## GaZnSnOx glass (Ga:Zn:Sn = 65:27:8)
ML-r2SCAN+rVV10 results
remark: a learned potential made the glass
mass density: 5.45 g/cm³

## Si-Al-O-N glass (cation ratio Si:Al = 92:8, N/(N+O) = 0.09)
ML-r2SCAN+rVV10 results
remark: a learned potential made the glass
mass density: 2.34 g/cm³

## Ta–Ge–Se glass (32 at.% Ta, 19 at.% Ge and 49 at.% Se)
ML-r2SCAN+rVV10 results
remark: a learned potential made the glass
mass density: 7.98 g/cm³

## Ta–Zn–Se glass (76 at.% Ta, 6 at.% Zn and 18 at.% Se)
ML-r2SCAN+rVV10 results
remark: a learned potential made the glass
mass density: 13.96 g/cm³

## amorphous Al78Ti11Mg11 oxide
ML-r2SCAN+rVV10 results
remark: a learned potential made the glass
mass density: 3.22 g/cm³

## amorphous Ti71Pb29 oxide
ML-r2SCAN+rVV10 results
remark: a learned potential made the glass
mass density: 5.54 g/cm³

## SnMgZnOx glass (Sn:Mg:Zn = 58:27:15)
ML-r2SCAN+rVV10 results
remark: a learned potential made the glass
mass density: 5.80 g/cm³

## SiTiAlOx glass (Si:Ti:Al = 64:29:7)
ML-r2SCAN+rVV10 results
remark: a learned potential made the glass
mass density: 2.57 g/cm³

## zinc germanium indium oxide glass (Ge/(Zn+Ge+In) = 0.16, In/(Zn+Ge+In) = 0.06)
ML-r2SCAN+rVV10 results
remark: a learned potential made the glass
mass density: 5.42 g/cm³

## tantalum gallium titanium oxide glass (Ga/(Ta+Ga+Ti) = 0.05, Ti/(Ta+Ga+Ti) = 0.05)
ML-r2SCAN+rVV10 results
remark: a learned potential made the glass
mass density: 7.22 g/cm³

## amorphous Ta63Te37 oxide
ML-r2SCAN+rVV10 results
remark: a learned potential made the glass
mass density: 6.74 g/cm³

## glassy Zr–Fe–B (47 at.% Zr, 17 at.% Fe and 36 at.% B)
ML-r2SCAN results
remark: a learned potential made the glass
mass density: 6.32 g/cm³